All values below are estimates from a machine-learned model of what the named method would give, not calculations or measurements. Some random noise has been added.

For the work of separation (relaxed separated slabs minus the joined interface, per unit area, with the impurity on its preferred side) of the interface between W(110) and rock salt-type TiC(110) containing Al at a coverage of 0.73 ML (remark: this method has passed no lab check, and failed one on pairs that react), ML-predicted r2SCAN+rVV10 yields about 3.40 J/m².
The short answer is that the ML-predicted r2SCAN interfacial work of separation (both surfaces relaxed, impurity retained by the one that binds it more strongly) for a layer of Sn(100) on a substrate of FeB-type TiSi(210) with 12.4 atoms of H per square nanometre sandwiched between them (remark: not checked against measurements) is 0.5 J/m2.
For the work of separation after relaxation for NbB(010) (CrB structure) coated with Pb(111), with 7.2e14 atoms/cm² of F at the boundary (remark: this method has passed no lab check, and failed one on pairs that react), the ML-predicted r2SCAN+rVV10 value is 0.93 J/m2.
Q: What is the ML-predicted r2SCAN+rVV10 work of separation for the W(110)-on-Co-ended CoSi(111) (FeSi structure) interface carrying 3.0e14 atoms/cm² of F (remark: this method has passed no lab check, and failed one on pairs that react)? A: about 3.1 J/m².
In ML-predicted r2SCAN, the relaxed work of separation associated with Cu(111) on corundum-type In2O3(0001) with a sheet density of 1.0e15 Si atoms per cm² trapped beneath the film (remark: not checked against measurements) is about 2.02 J/m2.
In the case of an overlayer of In(101) on N-ended tungsten carbide-type TaN(0001) with 9.0 F atoms per square nanometre at the buried interface (remark: this method has passed no lab check, and failed one on pairs that react), the work of separation (relaxed, with the impurity staying on whichever surface gives the lower energy) from ML-predicted r2SCAN+rVV10 is about 2.0 J/m2.
For a layer of Cd(0001) on a substrate of V-ended cubic perovskite-type SrVO3(001) with C at 0.39 monolayer coverage sandwiched between them (remark: this method has passed no lab check, and failed one on pairs that react), the relaxed work of separation (impurity left on the energetically preferred surface) expected from ML-predicted r2SCAN+rVV10 is about 0.54 J/m2.
The ML-predicted r2SCAN value of the film-substrate work of separation (including relaxation, with the impurity remaining on the surface where it is more stable) for a layer of Pd(111) on a substrate of olivine-type BeAl2O4(100) with a sheet density of 9.7e14 Cl atoms per cm² sandwiched between them (remark: not checked against measurements) is 0.70 J/m².
For a film of Co(0001) on Sn-ended SrSnO3(010) (orthorhombic perovskite structure) with 13.3 atoms of Zr per square nanometre at the interface (remark: this method failed a lab check: a work of adhesion's change between two substrates), the ML-predicted r2SCAN+rVV10 film-substrate work of separation (including relaxation, with the impurity remaining on the surface where it is more stable) is 4.6 J/m2.
Density functional theory with ML-predicted r2SCAN puts the film-substrate work of separation (including relaxation, with the impurity remaining on the surface where it is more stable) for the Bi(0001)/BiOCl(001) (matlockite structure) interface with 1.1e15 Mg atoms per square centimetre (remark: not checked against measurements) at 0.03 J/m2.
As for LaGaO3(010) (orthorhombic perovskite structure) covered first with an amount of N equivalent to 2/3 ML and then with Ag(111) (remark: not checked against measurements), the relaxed adhesion energy (work per area to split the interface, minimized over which surface keeps the impurity) with ML-predicted r2SCAN comes out at 0.05 J/m2.
The value we adopt for the ML-predicted r2SCAN+rVV10 work of separation (relaxed separated slabs minus the joined interface, per unit area, with the impurity on its preferred side) of the Pd(001)/ZnO(10-10) (wurtzite structure) junction incorporating 0.36 ML of O (remark: this method failed a lab check: a work of adhesion's change between two substrates) is about 1.42 J/m².
Turning to an overlayer of Ir(001) on bismite-type Bi2O3(010) with F at 3/4 monolayer coverage at the buried interface (remark: not checked against measurements), the ML-predicted r2SCAN work of separation (relaxed, with the impurity staying on whichever surface gives the lower energy) amounts to about 0.4 J/m².
For Au(111) bonded to Pd-ended PdCoO2(0001) (delafossite structure) with S at 0.14 monolayer coverage in between (remark: this method has passed no lab check, and failed one on pairs that react), the ML-predicted r2SCAN+rVV10 relaxed film-substrate work of separation is 2.09 J/m².
